ML estimates for possibly hypothetical materials (not calculations):

With ML-r2SCAN, we obtain for Rh5CaLa4 (P4/mmm, No. 123) a bulk modulus B of 85 GPa. With ML-r2SCAN, we obtain for CuZrSAl (P4mm, No. 99) a bulk modulus B of 117 GPa. Calculations on SnGaNb6 (Pm-3, No. 200) with ML-r2SCAN yield a bulk modulus B of 171 GPa. Calculations on As7P7Pt6 (P31m, No. 157) with ML-r2SCAN yield a bulk modulus B of 151 GPa.